1. GaCo2 [P63/mmc]: ML-DFT (r2SCAN) ΔHf -0.03 eV per atom
2. Zr12CuC8 [R-3m, #166]: ML-DFT (r2SCAN) ΔHf -0.77 eV per atom